Machine-learning estimates, not calculations

SiC (P63mc), O_C–V_C complex, q = -2, 4H by ML-predicted r2SCAN -> migration energy 3.76 eV
CdTe, diffusing Co interstitials, q = +2, zinc-blende by estimated r2SCAN -> diffusion barrier 0.48 eV
ZnO (zinc(II) oxide) (P63mc, no. 186), vanadium diffusing interstitially, wurtzite, +1 charge state by ML-predicted DFT-r2SCAN -> migration barrier 1.01 eV